Estimates for ideal, clean interfaces

Compound  Functional  Remark  Result
diniobium carbide (100) (Pnma)/nickel germanide (101) (Pnma) junction  ML-predicted r2SCAN+rVV10  -  work of separation per unit area 3.53 J m⁻²
bismuth vanadate (010) (C2/c)/barium triselenide (001) (P-421m) junction  ML-predicted r2SCAN+rVV10  -  work of separation per unit area 0.46 J m⁻²
yttrium(0001) deposited on hafnium disilicide (101)  ML-predicted r2SCAN+rVV10  this method has passed no lab check, and failed one on pairs that react  interface separation energy 2.93 J m⁻²
I41md TaAs(103) on P4/mmm MnPd(110)  ML-predicted r2SCAN+rVV10  -  work of separation per unit area 2.66 J m⁻²
yttrium tetraboride (110) (P4/mbm)/ScPd3(100) (Pm-3m) junction  ML-predicted r2SCAN+rVV10  -  work of separation per unit area 3.55 J m⁻²
beryllium selenide (100) (F-43m)/lanthanum aluminate (10-14) (R-3c) junction  ML-predicted r2SCAN+rVV10  -  work of separation per unit area 1.42 J m⁻²
niobium nitride (100) (Fm-3m)/calcium stannate (100) (Pnma) junction  ML-predicted r2SCAN+rVV10  this method failed a lab check: work of separation  work of separation per unit area 2.21 J m⁻²
Pt3Ge(101) (I4/mcm)/Sb2TeSe2(0001) (R3m) junction  ML-predicted r2SCAN+rVV10  this method failed a lab check: work of separation  work of separation per unit area 0.93 J m⁻²
Cs2PtC2(10-10) (P-3m1)/sodium bromide (110) (Fm-3m) junction  ML-predicted r2SCAN+rVV10  -  work of separation per unit area 0.26 J m⁻²
P63/mmc Lu(10-11) on P63/mcm Y5Si3(10-10)  ML-predicted r2SCAN+rVV10  -  work of separation per unit area 2.53 J m⁻²
Pnma NiSi(011) on Pnma Ni3B(010)  ML-predicted r2SCAN+rVV10  -  work of separation per unit area 4.52 J m⁻²
dinickel silicide (100) (Pnma)/AlGaN2(010) (Pmc21) [wurtzite (10-10)] junction  ML-predicted r2SCAN+rVV10  this method failed a lab check: work of separation  work of separation per unit area 2.66 J m⁻²
molybdenum dioxide (101) (P42/mnm)/LaRh2(111) (Fd-3m) junction  ML-predicted r2SCAN+rVV10  -  work of separation per unit area 2.78 J m⁻²
P63/mmc Ti2AlN(0001) on Pm-3m TmMg(100)  ML-predicted r2SCAN+rVV10  -  work of separation per unit area 3.07 J m⁻²
NaTmS2(10-14) (R-3m)/copper niobium selenide (100) (P-43m) junction  ML-predicted r2SCAN+rVV10  -  work of separation per unit area 0.83 J m⁻²
hafnium diboride (10-11) (P6/mmm)/KErTe2(10-14) (R-3m) junction  ML-predicted r2SCAN+rVV10  this method failed a lab check: work of separation  work of separation per unit area 1.17 J m⁻²
neodymium scandate (001) (Pnma)/Ga2AsP(112) (P-4m2) [zincblende (110)] junction  ML-predicted r2SCAN+rVV10  -  work of separation per unit area 1.42 J m⁻²
Fm-3m TiC(100) on P213 CoSi(110)  ML-predicted r2SCAN+rVV10  -  work of separation per unit area 2.61 J m⁻²
scandium(0001) deposited on niobium pentoxide (100)  ML-predicted r2SCAN+rVV10  this method failed a lab check: a work of adhesion's change between two substrates  interface separation energy 5.75 J m⁻²
Hf3Si2(100) (P4/mbm)/germanium(111) (Fd-3m) junction  ML-predicted r2SCAN+rVV10  this method failed a lab check: work of separation  work of separation per unit area 2.76 J m⁻²
Y3Ge4(001) (Cmcm)/zirconium digermanide (010) (Cmcm) junction  ML-predicted r2SCAN+rVV10  -  work of separation per unit area 2.13 J m⁻²
indium(110) (I4/mmm)/silver(111) (Fm-3m) junction  ML-predicted r2SCAN+rVV10  -  work of separation per unit area 1.55 J m⁻²
Pm-3m YPt3(110) on C2/c Cu6Sn5(100)  ML-predicted r2SCAN+rVV10  -  work of separation per unit area 3.33 J m⁻²
ruthenium dioxide (101) (P42/mnm)/dinickel germanide (101) (Pnma) junction  ML-predicted r2SCAN+rVV10  -  work of separation per unit area 2.2 J m⁻²